Surrogate-model predictions

NiAl(110) on top of Ba3SnO(110) / estimated r²SCAN+rVV10 / work of separation W_sep 1 J m⁻²
NbIr(101) on top of K2Te(110) / estimated r²SCAN+rVV10 (remark: this method failed a lab check: work of separation) / work of separation W_sep 1 J m⁻²
Cr5B3(101) on top of Sc5Si3(10-10) / estimated r²SCAN+rVV10 / work of separation W_sep 4.1 J m⁻²
ThGe(100) on top of CaNb2O4(100) / estimated r²SCAN+rVV10 (remark: this method failed a lab check: work of separation) / work of separation W_sep 1.4 J m⁻²
Fe(110) on top of InGaAs2(100) [zincblende (110)] / estimated r²SCAN+rVV10 (remark: this method failed a lab check: work of separation) / work of separation W_sep 2.4 J m⁻²
hexagonal NbN(10-12) on top of TiN(100) / estimated r²SCAN+rVV10 / work of separation W_sep 3.3 J m⁻²
Fm-3m Pb(100) on Fm-3m HfB12(100) / estimated r²SCAN+rVV10 / work of separation W_sep 1.8 J m⁻²
PtSn(10-10) on top of WB2(0001) / estimated r²SCAN+rVV10 / work of separation W_sep 3.2 J m⁻²
SrPd2(100) on top of Si3Ge(210) [diamond structure (310)] / estimated r²SCAN+rVV10 (remark: this method failed a lab check: work of separation) / work of separation W_sep 2.8 J m⁻²
Cd(0001)–SnO2-terminated BaSnO3(001) interface / estimated r²SCAN+rVV10 (remark: this method failed a lab check: a work of adhesion's change between two substrates) / work of separation W_sep 1 J m⁻²
TaS2(0001) on top of Mo5Ge3(101) / estimated r²SCAN+rVV10 / work of separation W_sep 1.8 J m⁻²
Cmc21 ZrGeTe4(010) on F-43m GaP(100) / estimated r²SCAN+rVV10 / work of separation W_sep 0.3 J m⁻²